| Formula | Space group | System | Functional | Remark | Result |
|---|---|---|---|---|---|
| Ta | Im-3m | dilute Ba solute | ML-r²SCAN | - | ΔH_sol (elemental solute reference) 5.01 eV |
| Sr6Y2Ga4O15 | C2 | Mg on Ga's site | ML-r²SCAN with HSE06 band edges | further charges may be stable | charge-state transition level (1+/0) referenced to the VBM 0.85 eV |